Surrogate-model predictions

tetragonal MoO2(101) deposited on Ta3S2(010) was studied in ML-r2SCAN+rVV10, where its work of separation W_sep equals 0.71 J/m2.
Within ML-r2SCAN+rVV10, BaAg2(011) deposited on ThSe(100) is found to have a work of separation W_sep of 0.81 J/m2.